ML estimates for materials that may not exist (not calculations):

crystal, theory, remark, work of separation [J/m²]
2L-CoI2, ML-r2SCAN+rVV10, this method failed a lab check, 0.217
2L-FeC2N2S2, ML-r2SCAN+rVV10, this method failed a lab check, 0.217
bilayer Td-HfTe2, ML-r2SCAN+rVV10, this method failed a lab check, 0.310
bilayer MoGaAsO6, ML-r2SCAN+rVV10, this method failed a lab check, 0.503